Estimates for ideal, clean interfaces

| Crystal | Theory | Remark | Work of separation [J/m²] |
|---|---|---|---|
| Fe2P-structured palladium silicide (10−11) with a cobalt(0001) overlayer | surrogate r2SCAN+rVV10 | this method has passed no lab check, and failed one on pairs that react | 3 |
| R-3m AgScO2(11-20) on Pmc21 AlGaN2(010) [wurtzite (10-10)] | surrogate r2SCAN+rVV10 | - | 2.2 |
| delafossite PtCoO2(0001) on an α-W(111) substrate | surrogate r2SCAN+rVV10 | - | 6.6 |
| tetragonal yttrium disilicide (001) on a tetragonal AlInP2(001) [zincblende (100)] substrate | surrogate r2SCAN+rVV10 | this method failed a lab check: work of separation | 1.2 |
| cubic scandium antimonide (100) on a bcc potassium(110) substrate | surrogate r2SCAN+rVV10 | - | 0.7 |
| trigonal Co2AlSi2(0001) on a CaFe2O4-type strontium yttrium oxide (100) substrate | surrogate r2SCAN+rVV10 | this method failed a lab check: work of separation | 1.1 |
| Pm-3m NbRh3(100) on P42/mnm CoGa3(001) | surrogate r2SCAN+rVV10 | - | 4.7 |
| hexagonal samarium(0001) on an A15 Nb3Au(111) substrate | surrogate r2SCAN+rVV10 | - | 3.2 |